# Approximate values from a learned model for possibly hypothetical materials (not calculations)

formula; space group; method; hole effective mass along the c axis [m₀]
tetragonal NH4GaCl4; I41/a; ML-r2SCAN+rVV10; 9.2